Note: every value here is a machine-learned estimate of the named method's result; none was calculated or measured. Some random noise has been added.

For the Bi(0001)/LaB6(111) (calcium hexaboride structure) junction incorporating O at 1.14 monolayer coverage (remark: not checked against measurements), the work of separation (relaxed, with the impurity staying on whichever surface gives the lower energy) expected from surrogate r2SCAN is 0.0 J/m2.
The relaxed separation work (lower of the values for leaving the impurity on the film or on the substrate) for YVO4(100) (zircon structure) covered first with Ti impurities at 7.9e14 cm⁻² and then with CuPd(110) (remark: not checked against measurements), according to surrogate r2SCAN, is 2.0 J/m2.
The surrogate r2SCAN functional places the interfacial work of separation for the Al(111)/N-ended antiperovskite-type Ti3AlN(001) interface with 11.9 atoms of C per square nanometre (remark: not checked against measurements) at 1.37 J/m2.
For reference, the surrogate r2SCAN+rVV10 impurity-modified work of separation for the Pt(111)-on-IrO2(110) (rutile structure) interface carrying C at an areal density of 12.5 nm^-2 (remark: this method has passed no lab check, and failed one on pairs that react) is 2.5 J/m2.
Estimated relaxed separation work (lower of the values for leaving the impurity on the film or on the substrate) for Pb(111) in contact with Ti-ended Mn5Si3-type Ti5Si3(10-11) across an interface containing H impurities at 6.6e14 cm⁻² (remark: not checked against measurements) (surrogate r2SCAN): about 0.7 J/m2.
